Machine-learning estimates, not calculations

* D022 NbGa₃ (001) on top of trigonal Ti₃O (0001): estimated r2SCAN+rVV10 separation work 4.1 J m⁻²